The following values are all machine-learning estimates of the named functional's results, rather than calculations or measurements. Some random noise has been added.

Estimated HSE06 puts the Eb (positive if bound) for neutral pair from neutral constituents for Sc incorporated on the N sublattice neighboring vanadium incorporated on the N sublattice in sinoite (disilicon dinitride oxide) at about 0.50 eV.
For the complex formed by a substitutional Ni impurity at the Hf site and a substitutional Zn impurity at the Si site in zircon-type HfSiO4, the binding energy (positive if they attract) (between neutral defects) at the estimated HSE06 level of theory is 1.2 eV.
The pairing energy for neutral defects (positive means attraction) that estimated HSE06 assigns to the fluorine-indium pair (F_C–In_Si) in 3C-silicon carbide is 3.1 eV.
For the Na_{i}–Sn_{N} center in sinoite (disilicon dinitride oxide), estimated HSE06 gives the pairing energy for neutral pair from neutral constituents (isolated defects minus complex) as 3.6 eV.
Here the pair binding energy (positive = bound) for neutral defects for the As-Au pair (As_C–Au_Si) in 4H-SiC is given by estimated HSE06 as 3.0 eV.
Based on estimated HSE06, the pair binding energy (energy cost of separating the pair) for neutral defects for a chlorine–tungsten defect pair (Cl(O)–Wᵢ) in fluorite cerium dioxide is estimated at -0.4 eV.
We report the estimated HSE06 binding energy of the complex for neutral defects (positive = bound) for vanadium replacing gallium neighboring the sodium interstitial in CuAu-type InGaAs2 (ordered alloy structure) as 0.28 eV.
Q: What is the estimated HSE06 pair binding energy (> 0 is attractive) for neutral pair from neutral constituents for a vacancy of N next to interstitial Zr in Si2N2O (Cmc21)? A: 3.7 eV.
In the case of a S substitutional on Se next to a Zn substitutional on W (SSe–ZnW) in 2H-WSe2 (P6_3/mmc), the binding energy Eb (energy cost of separating the pair) for neutral defects from estimated HSE06 is about 0.5 eV.
With the estimated HSE06 functional, the binding energy (positive if they attract) (between neutral defects) for the Pt–vacancy complex (PtSi–VSi) in beta-trisilicon tetranitride works out to 3.4 eV.
The value we adopt for the estimated HSE06 association energy (neutral defects, isolated defects minus complex) of a silicon atom occupying a beryllium lattice site paired with the palladium interstitial in wurtzite BeO (P6$_{3}$mc, No. 186) is 1.3 eV.
If you need the E_bind (neutral defects, positive = bound) for a complex of Sr-site Ba and Sr-site Zn in tetragonal O3SrTi (I4/mcm, No. 140), estimated HSE06 gives 0.7 eV.
For a system consisting of As_O–Ruᵢ in alpha-aluminum oxide (R3̄c), the estimated HSE06 Eb (neutral defects, positive = bound) is 5.2 eV.
Applied to Ni on Ti's site next to interstitial N in tetragonal SrTiO3 (I4/mcm), estimated HSE06 gives the binding energy E$_b$ (neutral defects, > 0 is attractive) as 1.5 eV.
